README: all listed values are machine-learned estimates of what the stated method would give and should not be cited as calculations or measurements. Some random noise has been added.

Q: What is the ML-DFT-HSE06 binding energy (drop in energy from two distant neutral defects to one neutral pair) for a single S adatom next to a single Bi atom replacing Mo in monolayer MoTe2? A: about 1.03 eV.
With the ML-DFT-HSE06 functional, the E_bind (energy released on pairing) for neutral defects for a vacancy of F next to W on Ca's site in CaF2 (Fm-3m) works out to -0.67 eV.
This section concerns Re on W's site next to interstitial Na in 2H-WS2 (P63/mmc), whose association energy for neutral defects (positive if bound) in ML-DFT-HSE06 is 1.1 eV.
In ML-DFT-HSE06, the binding energy (positive if they attract) (between neutral defects) associated with a Pt–Mo defect pair (Pt_i–Mo_i) in anatase titanium(IV) oxide (I41/amd) is about 0.6 eV.
